Estimates for ideal, clean interfaces

{"compound": "Pm-3m HoMg(100) on I4/mmm Tb2O2Te(102)", "method": "estimated r2SCAN+rVV10", "remark": "this method failed a lab check: work of separation", "interface separation energy [J m-2]": 1.74}
{"compound": "α-W (100) on top of tetragonal BaNb4O6 (001)", "method": "estimated r2SCAN+rVV10", "interface separation energy [J m-2]": 2.64}
{"compound": "cubic ScAl3 (110) on top of tetragonal BaTiO3 (110)", "method": "estimated r2SCAN+rVV10", "remark": "this method failed a lab check: work of separation", "interface separation energy [J m-2]": 1.95}
{"compound": "Pm-3m BaMoO3(100) on Pm-3m Pd3Sn(111)", "method": "estimated r2SCAN+rVV10", "interface separation energy [J m-2]": 1.57}
{"compound": "fcc Pd (111) on top of orthorhombic SrGa2Te4 (010)", "method": "estimated r2SCAN+rVV10", "remark": "this method failed a lab check: work of separation", "interface separation energy [J m-2]": 1.1}
{"compound": "tetragonal Sr2Nb5O9 (001) on top of rhombohedral PdCoO2 (0001)", "method": "estimated r2SCAN+rVV10", "interface separation energy [J m-2]": 3.55}
{"compound": "tetragonal ZnSnAs2 (101) on top of orthorhombic SrGa2Te4 (010)", "method": "estimated r2SCAN+rVV10", "interface separation energy [J m-2]": 0.45}
{"compound": "cubic Mo3Ge (100) on top of scheelite-type HfGeO4 (001)", "method": "estimated r2SCAN+rVV10", "remark": "this method failed a lab check: work of separation", "interface separation energy [J m-2]": 1.84}
{"compound": "Pnma GeSe(001) on Pa-3 SrN2O6(110)", "method": "estimated r2SCAN+rVV10", "interface separation energy [J m-2]": 0.19}
{"compound": "rhombohedral Y2C (0001) on top of tetragonal PdHg (111)", "method": "estimated r2SCAN+rVV10", "interface separation energy [J m-2]": 2.96}
{"compound": "Nb(110) on TiSi(110) (FeB structure)", "method": "estimated r2SCAN+rVV10", "remark": "this method has passed no lab check, and failed one on pairs that react", "work of interfacial separation per unit area [J m-2]": 3.46}
{"compound": "hexagonal NbSe2 (0001) on top of α-Ti2Se (110)", "method": "estimated r2SCAN+rVV10", "interface separation energy [J m-2]": 2.54}
{"compound": "γ′-Cu3Al (100) on top of rhombohedral CaGa2As2 (11-20)", "method": "estimated r2SCAN+rVV10", "remark": "this method failed a lab check: work of separation", "interface separation energy [J m-2]": 1.61}
{"compound": "fcc Cu (110) on top of cubic V3Si (100)", "method": "estimated r2SCAN+rVV10", "interface separation energy [J m-2]": 3.77}
{"compound": "R-3m AgScO2(0001) on P3221 SiO2(10-10)", "method": "estimated r2SCAN+rVV10", "interface separation energy [J m-2]": 1.54}
{"compound": "α-ZnAl2S4 (110) on top of monoclinic As2S3 (010)", "method": "estimated r2SCAN+rVV10", "interface separation energy [J m-2]": 0.26}
{"compound": "hcp Tl (10-10) on top of orthorhombic ZrPtGe (001)", "method": "estimated r2SCAN+rVV10", "interface separation energy [J m-2]": 1.7}
{"compound": "fcc Rh (110) on top of cubic ZrRh3 (110)", "method": "estimated r2SCAN+rVV10", "interface separation energy [J m-2]": 5.76}
{"compound": "fcc Pb (100) on top of tetragonal Cs2HgO2 (101)", "method": "estimated r2SCAN+rVV10", "remark": "this method failed a lab check: work of separation", "interface separation energy [J m-2]": 0.4}
{"compound": "Cmc21 Ge2ON2(110) on P63mc ZnO(11-20)", "method": "estimated r2SCAN+rVV10", "interface separation energy [J m-2]": 2.27}
{"compound": "fcc Pb (111) on top of rhombohedral B6As (10-11)", "method": "estimated r2SCAN+rVV10", "remark": "this method failed a lab check: work of separation", "interface separation energy [J m-2]": 1.82}
{"compound": "orthorhombic Ir2Si (100) on top of B2 YAg (110)", "method": "estimated r2SCAN+rVV10", "interface separation energy [J m-2]": 4.09}
{"compound": "orthorhombic TiSi (001) on top of hexagonal GaS (0001)", "method": "estimated r2SCAN+rVV10", "remark": "this method failed a lab check: work of separation", "interface separation energy [J m-2]": 0.76}
{"compound": "fcc Rh (100) on top of tetragonal CoSn2 (110)", "method": "estimated r2SCAN+rVV10", "interface separation energy [J m-2]": 3.59}